Provenance: each value below was estimated by a machine-learned model emulating the named method, and none was calculated or measured. Some random noise has been added.

Density functional theory with ML-predicted hybrid DFT (HSE06) puts the binding energy E$_b$ (energy cost of separating the pair) for neutral defects for a pair made of a Ni-for-W substitution and the B interstitial in 2H-WS$_2$ at about 3.6 eV.
For the film-substrate work of separation (including relaxation, with the impurity remaining on the surface where it is more stable) for Ta2C(01-12) (anti-CdI2 structure) covered first with a sheet density of 5.3e14 S atoms per cm² and then with Ce(001) (remark: this method has passed no lab check, and failed one on pairs that react), the ML-predicted r2SCAN+rVV10 value is 2.85 J/m2.
For the association energy (neutral defects, positive means attraction) for a Zn$_{\mathrm{Sc}}$-Ta$_{\mathrm{i}}$ pair in C-type scandium sesquioxide, the ML-predicted hybrid DFT (HSE06) value is 5.55 eV.
For the impurity-modified work of separation for a layer of Ag(111) on a substrate of Ni2Si(210) (Co2Si structure) with Mg at a coverage of 1/4 ML sandwiched between them (remark: not checked against measurements), the ML-predicted DFT (r2SCAN) value is 1.5 J/m2.
Note that the ML-predicted DFT (r2SCAN) work of separation (relaxed, with the impurity staying on whichever surface gives the lower energy) for Co(0001) deposited over 2.7 H atoms per square nanometre on N-terminated MoN(11-20) (δ-MoN structure) (remark: not checked against measurements) is about 2.6 J/m2.
The binding energy (positive if they attract) (between neutral defects) for an Ag-for-Ge substitution next to a Pt interstitial defect in zincblende SiGe (long-range-ordered alloy), according to ML-predicted hybrid DFT (HSE06), is 1.8 eV.
The value we adopt for the ML-predicted hybrid DFT (HSE06) sequential binding energy (energy with which the preformed neutral cluster holds one further neutral interstitial) of a single C interstitial trapped by a vacant site bordered by two B in substitutional positions in diamond-cubic Ge is about 4.7 eV.
If you need the binding energy for neutral pair from neutral constituents (isolated defects minus complex) for cadmium substituting for copper complexed with a copper self-interstitial (Cd(Cu)–Cu(i)) in cuprite cuprous oxide, ML-predicted hybrid DFT (HSE06) gives 0.83 eV.
ML-predicted hybrid DFT (HSE06) | interstitial B next to interstitial Nb in zinc-blende SiGe (F-43m, an ordered alloy) | E<sub>bind</sub> for neutral pair from neutral constituents (isolated defects minus complex) | about 2.03 eV
Note that the ML-predicted hybrid DFT (HSE06) binding energy (positive if they attract) (between neutral defects) for C on Ge's site next to interstitial Na in zinc-blende SiGe (F-43m, an ordered alloy) is -0.14 eV.
As for a vacancy–Ti defect pair (VF–TiCa) in cubic CaF2, the binding energy Eb (energy released on pairing) for neutral pair from neutral constituents with ML-predicted hybrid DFT (HSE06) comes out at 0.2 eV.
Within ML-predicted DFT (r2SCAN), the best-site segregation energy for B substituting for Ge in the interfacial region of Ti5Ge3/Ge(001) (remark: an idealized interface) comes to about -0.3 eV.
The total binding energy obtained with ML-predicted hybrid DFT (HSE06) for a complex of one vacancy and two Mg and two Sb on adjoining lattice sites in diamond cubic Si (Fd-3m) (remark: all defects neutral) is about 7.25 eV.
